# Approximate values from a learned model for materials that may not exist (not simulated directly)

Compound & Space group & Functional & Bulk modulus B [GPa] \\
\hline
Lu6Nb3C8 & P-31m & ML-r²SCAN & 169 \\